Properties predicted by machine learning for real and hypothetical materials

With ML-DFT-r2SCAN, we obtain for Hf$_2$ZrAs$_6$Pb [I4] an elastic constant (C33) of 159 GPa.
Calculations on Co$_2$Cd$_5$K$_2$Br$_{16}$ [C2/m] with ML-r²SCAN+U+rVV10 shifted to the HSE06 gap yield a refractive index at long wavelengths of 1.90.
Calculations on SnIrY [P4/nmm] with ML-DFT-r2SCAN yield an interband ε2 (2 eV) of 13.8.
Calculations on Nd2MnInO6 [P21/c] with ML-r²SCAN+U (remark: 4f moments left out) yield a largest atomic moment of 3.44 μB.
Calculations on AuBa$_5$ [Cm] with ML-DFT-r2SCAN yield an interband ε2 (0.5 eV) of 46.
Calculations on Ni5GeTi2 [I4/mmm] with ML-r²SCAN+rVV10 yield an elastic constant (C12) of 153 GPa.
With ML-DFT-r2SCAN, we obtain for Al$_5$Au$_4$Sr [P4/mmm] a lowest plasmon of 13.1 eV.
With ML-DFT-r2SCAN, we obtain for Ba4TcAs5 [I4] a cohesive energy of 3.86 eV/atom.